Estimated by a model fitted to DFT

* hexagonal Pt2B(0001) deposited on orthorhombic Rb2Se3(110): ML-predicted r2SCAN+rVV10 (remark: this method failed a lab check: work of separation) work of separation per unit area 1.05 J/m2
* Pb(111) on a Ca-ended CaSnO3(010) (orthorhombic perovskite type) substrate: ML-predicted r2SCAN+rVV10 (remark: this method failed a lab check: a work of adhesion's change between two substrates) interface separation energy 0.53 J/m2
* rhombohedral Sb(0001) deposited on cubic HfN(100): ML-predicted r2SCAN+rVV10 work of separation per unit area 1.09 J/m2
* cubic VN(100) deposited on cubic BaF2(111): ML-predicted r2SCAN+rVV10 (remark: this method failed a lab check: work of separation) work of separation per unit area 0.57 J/m2
* rhombohedral Ba3Nb2O8(0001) deposited on hexagonal K3Sb(0001): ML-predicted r2SCAN+rVV10 work of separation per unit area 0.92 J/m2
* cubic GeTe(100) deposited on cubic ZnTe(110): ML-predicted r2SCAN+rVV10 work of separation per unit area 0.39 J/m2
* Sr(001) on a SnO2-ended BaSnO3(001) (cubic perovskite type) substrate: ML-predicted r2SCAN+rVV10 (remark: this method failed a lab check: a work of adhesion's change between two substrates) interface separation energy 2.66 J/m2
* orthorhombic PtGe2(010) deposited on hexagonal NbSe2(0001): ML-predicted r2SCAN+rVV10 work of separation per unit area 0.87 J/m2
* orthorhombic W2C(010) deposited on hexagonal PbI2(0001): ML-predicted r2SCAN+rVV10 (remark: this method failed a lab check: work of separation) work of separation per unit area 1.26 J/m2
* monoclinic MoO2(100) deposited on hexagonal YbSi2(10-11): ML-predicted r2SCAN+rVV10 work of separation per unit area 1.51 J/m2
* cubic PdAs2(100) deposited on hexagonal Lu(10-11): ML-predicted r2SCAN+rVV10 work of separation per unit area 3.37 J/m2
* cubic KMgH3(100) deposited on cubic Ge(100): ML-predicted r2SCAN+rVV10 work of separation per unit area 1.28 J/m2
* cubic ZrRh3(110) deposited on orthorhombic CrB4(100): ML-predicted r2SCAN+rVV10 work of separation per unit area 5.3 J/m2
* Pnma Ir2Si(010) on P4/mmm TlAlF4(001): ML-predicted r2SCAN+rVV10 (remark: this method failed a lab check: work of separation) work of separation per unit area 0.44 J/m2
* orthorhombic GdScO3(001) deposited on monoclinic Cu2GeSe3(010): ML-predicted r2SCAN+rVV10 work of separation per unit area 1.28 J/m2
* Fm-3m Au(100) on P63/mmc MoSe2(0001): ML-predicted r2SCAN+rVV10 (remark: this method failed a lab check: work of separation) work of separation per unit area 0.86 J/m2